Surrogate-model predictions

Compound, Theory, Remark, Ideal work of separation [J/m^2]
Fm-3m PtIn2(111) on Fm-3m YH2(111), ML-predicted r2SCAN+rVV10, -, 1.26
Ga(010)/anti-anatase-structured Mo2N(001) interface, ML-predicted r2SCAN+rVV10, "this method has passed no lab check, and failed one on pairs that react", 2.48
P4/nmm LaOF(101) on P4/nmm SrHCl(001), ML-predicted r2SCAN+rVV10, -, 0.33
YMg(110) deposited on Fe3Al(100), ML-predicted r2SCAN+rVV10, -, 2.64
Zr5Te6(10-10) deposited on RbTmS2(0001), ML-predicted r2SCAN+rVV10, this method failed a lab check: work of separation, 0.34
Bi2Ir2O7(111) deposited on LiGa(111), ML-predicted r2SCAN+rVV10, -, 2.23
La2O2S(0001) deposited on K2SnCl6(110), ML-predicted r2SCAN+rVV10, -, 0.22
I4/mmm Pt2Si(100) on R-3m PdCoO2(0001), ML-predicted r2SCAN+rVV10, -, 4.21
P63/mmc MnSb(10-11) on P-1 Fe3Al2Si3(001), ML-predicted r2SCAN+rVV10, this method failed a lab check: work of separation, 2.54
Pm-3m TbMg(100) on Pm-3m TiRu(111), ML-predicted r2SCAN+rVV10, -, 3.64
V(110) deposited on YPd3(100), ML-predicted r2SCAN+rVV10, -, 4.45
MoC(10-10) deposited on TaSi2(10-11), ML-predicted r2SCAN+rVV10, -, 4.2
YB6(111) deposited on SiO2(101) (P4_12_12), ML-predicted r2SCAN+rVV10, this method failed a lab check: work of separation, 2.2
V3B4(110) deposited on MgAu(100), ML-predicted r2SCAN+rVV10, -, 2.62
NiSi3P4(102) deposited on Y2Ti2O7(110), ML-predicted r2SCAN+rVV10, -, 1.16
CsAu(110) deposited on AlTaO4(001), ML-predicted r2SCAN+rVV10, -, 0.52
Pd(110) deposited on cubic LaAlO3(110), ML-predicted r2SCAN+rVV10, this method failed a lab check: work of separation, 1.61
In(101) deposited on BPO4(100), ML-predicted r2SCAN+rVV10, this method failed a lab check: work of separation, 0.3
Mo3Si(110) deposited on Lu2O3(110), ML-predicted r2SCAN+rVV10, this method failed a lab check: work of separation, 2.24
LaRu2(110) deposited on CoSi2(110), ML-predicted r2SCAN+rVV10, -, 4.11
Fd-3m LiZn(111) on R-3 SbI3(0001), ML-predicted r2SCAN+rVV10, this method failed a lab check: work of separation, 1.16
AgTcO4(001) deposited on CaO2(001), ML-predicted r2SCAN+rVV10, -, 0.48
cubic C(111) deposited on Li2S(111), ML-predicted r2SCAN+rVV10, -, 0.94
YCu5(10-10) deposited on Au(100), ML-predicted r2SCAN+rVV10, -, 3.17
I41/amd NbBO4(100) on Fm-3m Li2O(111), ML-predicted r2SCAN+rVV10, -, 1.32
Ti5Te4(100) deposited on BaSnO3(110), ML-predicted r2SCAN+rVV10, this method failed a lab check: work of separation, 0.85
Rh(111) deposited on Li(110), ML-predicted r2SCAN+rVV10, -, 2.69
HfSiS(001) deposited on V(110), ML-predicted r2SCAN+rVV10, -, 3.09
Ni(111) deposited on Ag5SbS4(110), ML-predicted r2SCAN+rVV10, this method failed a lab check: work of separation, 2.11
YSF(10-10) deposited on cubic CdS(100), ML-predicted r2SCAN+rVV10, -, 0.38
Fm-3m LaMg3(110) on P63/mmc Nb2GaC(0001), ML-predicted r2SCAN+rVV10, -, 2.92
Ta2GaC(0001) deposited on CdP2(100), ML-predicted r2SCAN+rVV10, this method failed a lab check: work of separation, 2.46